ML-r2SCAN meta-GGA gives Ge1 Ni2 (space group Pmmn, #59) an electrical resistivity at 300 K of 14.5 μΩ-cm.
ML-PBEsol with spin–orbit coupling gives B1 Mg1 Pt3 (space group R3̄m, #166) an electrical resistivity at 300 K of 25.5 μΩ-cm.
ML-DFT (PBEsol) gives C1 Pb1 Zr3 (space group Pm3̄m, #221) an electrical resistivity at 300 K of 66 μΩ-cm.
ML-r2SCAN meta-GGA gives Hf1 Ir2 Sb1 (space group Cmcm, #63) an electrical resistivity at 300 K of 46.3 μΩ-cm.